Q: What does ML-r2SCAN+rVV10 shifted to the HSE06 gap give for ordered InGeTe0.5Se0.5 [R3m]?
A: The direct-transition absorption onset at α = 1 × 10⁴ cm⁻¹ is 0.8 eV.

Q: What does ML-r2SCAN shifted to the HSE06 gap give for Ac3HfSn2P3S6 [R3m]?
A: The direct-transition absorption onset at α = 1 × 10⁴ cm⁻¹ is 1.6 eV.

Task: estimate the ML-r2SCAN shifted to the HSE06 gap result for ThB2O5 [C2/c].
Answer: direct-transition absorption onset at α = 1 × 10⁴ cm⁻¹ 7.1 eV

Q: What does ML-r2SCAN shifted to the HSE06 gap give for Ra2YSbO6 [C2/m]?
A: The direct-transition absorption onset at α = 1 × 10⁴ cm⁻¹ is 6.0 eV.

Task: estimate the ML-r2SCAN+U shifted to the HSE06 gap result for PbCr3(AsS4)4 [Pm].
Answer: direct-transition absorption onset at α = 1 × 10⁴ cm⁻¹ 1.7 eV

Q: What does ML-r2SCAN+U shifted to the HSE06 gap give for Cs2Li2CoO4 [Cmce]?
A: The direct-transition absorption onset at α = 1 × 10⁴ cm⁻¹ is 3.4 eV.

Q: What does ML-r2SCAN shifted to the HSE06 gap give for Ag3Y3ZrSe8 [R-3m]?
A: The direct-transition absorption onset at α = 1 × 10⁴ cm⁻¹ is 2.3 eV.

Q: What does ML-r2SCAN+rVV10 shifted to the HSE06 gap give for Ce4Sc2S9 [P-3c1]?
A: The direct-transition absorption onset at α = 1 × 10⁴ cm⁻¹ is 2.4 eV.

Task: estimate the ML-r2SCAN+U shifted to the HSE06 gap result for Tl2MgCrF6 [I4/mmm].
Answer: direct-transition absorption onset at α = 1 × 10⁴ cm⁻¹ 3.9 eV

Q: What does ML-r2SCAN+rVV10 shifted to the HSE06 gap give for TiP2O6F2 [P-3m1]?
A: The direct-transition absorption onset at α = 1 × 10⁴ cm⁻¹ is 4.4 eV.

Task: estimate the ML-r2SCAN shifted to the HSE06 gap result for BaLaMgSbO6 [Pc].
Answer: direct-transition absorption onset at α = 1 × 10⁴ cm⁻¹ 5.7 eV

Q: What does ML-r2SCAN+rVV10 shifted to the HSE06 gap give for K7Ce3Mg2Si3Sn2S20 [I4mm]?
A: The direct-transition absorption onset at α = 1 × 10⁴ cm⁻¹ is 3.5 eV.